ML estimates:

When amorphous Si52Hf22Ge13B13 oxide is calculated with ML-r²SCAN (remark: a learned potential made the glass), the static dielectric constant is 5.95.
When CaBi2 on 6H-SiC(0001) is calculated with ML-r²SCAN, the interface energy is 1.34 J/m².
When C₂FeGe₂Hf₄Y (P-6m2) is calculated with ML-r²SCAN, the bulk modulus is 142 GPa.
When non-crystalline Si₂₇.₁Y₇.₆Al₃.₄O₄₃.₉N₁₇.₉ is calculated with an ML model of a learned potential, the density is 3.18 g/cm³.
We ran ML-r²SCAN on Lu12AlGa3O24 (F222) and found that its mean lattice thermal conductivity with one isotope of each element at 300 K by the Boltzmann equation in r2SCAN is 8.0 W/(m K).
We ran ML-r²SCAN on amorphous SiO2/HfO2 with an oxide layer of 75% Al and 25% Sn (remark: a learned potential made the glass; this method failed a lab check; the HfO2 is largely crystalline) and found that its threshold shift is 0.088 V.
When TaW3O12(NO2) (C2) is calculated with ML-r2SCAN+U (remark: without LO-TO splitting), the highest zone-center phonon frequency is 1304 cm-1.
We ran ML-r²SCAN on a dilute Ag impurity in Al (P6₃/mmc) and found that its heat of solution from its element is 0.28 eV.
When the (111) surface of LaPd (Cmcm) is calculated with ML-r²SCAN, the work function is 2.90 eV.
When the Ta(100)/single-layer BiOCl contact is calculated with ML-r2SCAN+rVV10, the unrelaxed work of separation is 1.06 J/m².
We ran ML-HSE on KO₄PZn (Pna2₁) and found that its predicted band gap is 5.97 eV.
When Re in W at 650 K is calculated with ML-r²SCAN, the free energy of segregation to grain boundaries is -0.56 eV.
When Ag₃H₃NO₂S₂ (P2₁/c) is calculated with ML-r2SCAN+rVV10, the hole mass is 1.55 m_e.
We ran ML-r2SCAN+rVV10 with HSE06 band edges on La(111) on YF3(111) (β-YF3 structure) and found that its electron barrier is 2.67 eV.
We ran ML-r2SCAN+U on NpO₄Ta (P2/c) and found that its hole mass is 16.6 m_e.
When In0.75Ga0.25As0.8125Sb0.1875/InAs on Al0.625Ga0.375Sb(001) is calculated with ML-HSE06+SOC (remark: this method failed a lab check), the hole barrier from the first layer into the second is 0.20 eV.